Machine-learning estimates, not calculations

CsPbCl3(100)/Sr2Sn(001) stack by ML-r2SCAN+rVV10 -> work of separation per unit area 1.17 J m-2
Sr2Nb5O9(001)/Mo3B2(201) stack by ML-r2SCAN+rVV10 -> work of separation per unit area 1.75 J m-2
I4/mcm Zr2Si(101) on I4/mmm MoSi2(101) by ML-r2SCAN+rVV10 -> work of separation per unit area 3.7 J m-2
NaLuS2(10-14)/NaInS2(10-14) stack by ML-r2SCAN+rVV10 -> work of separation per unit area 1.12 J m-2
P4/mbm Nb3B2(111) on P21/c La2Si2O7(001) by ML-r2SCAN+rVV10 (remark: this method failed a lab check: work of separation) -> work of separation per unit area 1.66 J m-2
AgIn5Se8(001)/orthorhombic BaTiO3(010) stack by ML-r2SCAN+rVV10 -> work of separation per unit area 0.4 J m-2
TiTe2(0001)/SrSn2As2(0001) stack by ML-r2SCAN+rVV10 -> work of separation per unit area 0.36 J m-2
La(001)/polar orthorhombic hafnia-structured ZrO2(110) stack by ML-r2SCAN+rVV10 (remark: this method failed a lab check: a work of adhesion's change between two substrates) -> interface separation energy 1.79 J m-2
NbP(001)/BaGeF6(01-12) stack by ML-r2SCAN+rVV10 (remark: this method failed a lab check: work of separation) -> work of separation per unit area 1.06 J m-2
SrSn(111)/SnSe2(0001) stack by ML-r2SCAN+rVV10 (remark: this method failed a lab check: work of separation) -> work of separation per unit area 1.11 J m-2
Fd-3m TiW(111) [bcc (111)] on Im-3m Mo(100) by ML-r2SCAN+rVV10 -> work of separation per unit area 5.39 J m-2
P63mc GaN(10-10) on I-42d MgGeAs2(100) by ML-r2SCAN+rVV10 -> work of separation per unit area 1.5 J m-2